Task: estimate the ML-r2SCAN+rVV10 result for Pt(001) on RuO2(101) (rutile structure) (remark: this method failed a lab check).
Answer: interfacial work of separation 2.31 J/m²

Task: estimate the ML-r2SCAN+rVV10 result for the interface between NiAl (110) and KTaO3 (110) (remark: this method failed a lab check).
Answer: interfacial work of separation 0.95 J/m²

Q: What does ML-r2SCAN+rVV10 give for the interface between Ir (001) and HfC (110) (remark: this method failed a lab check)?
A: The interfacial work of separation is 5.45 J/m².

Task: estimate the ML-r2SCAN+rVV10 result for Rh(111) on Ti-ended Ti2SC(0001) (211 MAX structure) (remark: this method failed a lab check).
Answer: interfacial work of separation 5.78 J/m²

Task: estimate the ML-r2SCAN+rVV10 result for the interface between In (101) and HfSi2 (111) (remark: this method failed a lab check).
Answer: interfacial work of separation 1.32 J/m²

Task: estimate the ML-r2SCAN+rVV10 result for Ag(001) on ZrSi(210) (FeB structure) (remark: this method failed a lab check).
Answer: interfacial work of separation 2.10 J/m²

Q: What does ML-r2SCAN+rVV10 give for the interface between CuAu (101) and PdSi (111) (remark: this method failed a lab check)?
A: The interfacial work of separation is 2.49 J/m².

Task: estimate the ML-r2SCAN+rVV10 result for the interface between Fe (110) and corundum-type In2O3 (01−12) (remark: this method failed a lab check).
Answer: interfacial work of separation 2.49 J/m²

Task: estimate the ML-r2SCAN+rVV10 result for the interface between Sn (100) and Ta2O5 (110) (remark: this method failed a lab check).
Answer: interfacial work of separation 0.61 J/m²

Task: estimate the ML-r2SCAN+rVV10 result for the interface between Pd (111) and Nb2O5 (111) (remark: this method failed a lab check).
Answer: interfacial work of separation 1.06 J/m²

Task: estimate the ML-r2SCAN+rVV10 result for Ta(110) on Mg-ended KMgF3(001) (cubic perovskite structure) (remark: this method failed a lab check).
Answer: interfacial work of separation 0.62 J/m²

Task: estimate the ML-r2SCAN+rVV10 result for the interface between La (001) and Li2O (110) (remark: this method failed a lab check).
Answer: interfacial work of separation 1.14 J/m²

Q: What does ML-r2SCAN+rVV10 give for the interface between V (110) and Ca-terminated CaSnO3 (010) (remark: this method failed a lab check)?
A: The interfacial work of separation is 1.86 J/m².

Q: What does ML-r2SCAN+rVV10 give for the interface between Pt (111) and Mg-terminated KMgF3 (001) (remark: this method failed a lab check)?
A: The interfacial work of separation is 0.57 J/m².

Task: estimate the ML-r2SCAN+rVV10 result for the interface between CuPd (110) and Ta2Si (101) (remark: this method failed a lab check).
Answer: interfacial work of separation 4.19 J/m²

Q: What does ML-r2SCAN+rVV10 give for the interface between Au (001) and Ti-terminated Ti5Si3 (0001) (remark: this method failed a lab check)?
A: The interfacial work of separation is 3.50 J/m².

Q: What does ML-r2SCAN+rVV10 give for the interface between TiAl (101) and MoC (10−11) (remark: this method failed a lab check)?
A: The interfacial work of separation is 3.90 J/m².

Task: estimate the ML-r2SCAN+rVV10 result for Ba(110) on WO3(001) (monoclinic tungsten trioxide structure) (remark: this method failed a lab check).
Answer: interfacial work of separation 2.83 J/m²

Task: estimate the ML-r2SCAN+rVV10 result for the interface between NiAl (110) and TaB (101) (remark: this method failed a lab check).
Answer: interfacial work of separation 3.60 J/m²

Q: What does ML-r2SCAN+rVV10 give for Ni(111) on TeO2(100) (paratellurite structure) (remark: this method failed a lab check)?
A: The interfacial work of separation is 1.02 J/m².

Q: What does ML-r2SCAN+rVV10 give for the interface between Sn (100) and TiAl-terminated Ti3AlN (111) (remark: this method failed a lab check)?
A: The interfacial work of separation is 2.82 J/m².

Task: estimate the ML-r2SCAN+rVV10 result for Ni(111) on TaN-ended Ta2N(−12−11) (ε-Fe2N structure) (remark: this method failed a lab check).
Answer: interfacial work of separation 4.45 J/m²

Task: estimate the ML-r2SCAN+rVV10 result for Ir(111) on ZrSi2(111) (C49 structure) (remark: this method failed a lab check).
Answer: interfacial work of separation 4.24 J/m²

Q: What does ML-r2SCAN+rVV10 give for the interface between Pd (111) and polar orthorhombic hafnia-type HfO2 (100) (remark: this method failed a lab check)?
A: The interfacial work of separation is 1.34 J/m².

Task: estimate the ML-r2SCAN+rVV10 result for the interface between La (001) and YVO4 (110) (remark: this method failed a lab check).
Answer: interfacial work of separation 1.78 J/m²

Task: estimate the ML-r2SCAN+rVV10 result for Pb(111) on RuO2(101) (rutile structure) (remark: this method failed a lab check).
Answer: interfacial work of separation 1.19 J/m²

Q: What does ML-r2SCAN+rVV10 give for the interface between Tl (0001) and Al2SiO5 (101) (remark: this method failed a lab check)?
A: The interfacial work of separation is 0.39 J/m².

Task: estimate the ML-r2SCAN+rVV10 result for the interface between Sc (0001) and Sr-terminated SrHfO3 (101) (remark: this method failed a lab check).
Answer: interfacial work of separation 1.50 J/m²

Q: What does ML-r2SCAN+rVV10 give for the interface between Cr (110) and Mo5Si3 (101) (remark: this method failed a lab check)?
A: The interfacial work of separation is 4.34 J/m².

Task: estimate the ML-r2SCAN+rVV10 result for the interface between Ni (001) and LaScO3 (100) (remark: this method failed a lab check).
Answer: interfacial work of separation 1.83 J/m²

Task: estimate the ML-r2SCAN+rVV10 result for Pd(001) on ReB2(10−10) (rhenium diboride structure) (remark: this method failed a lab check).
Answer: interfacial work of separation 4.79 J/m²

Task: estimate the ML-r2SCAN+rVV10 result for Ag(001) on CaMoO4(112) (scheelite structure) (remark: this method failed a lab check).
Answer: interfacial work of separation 0.58 J/m²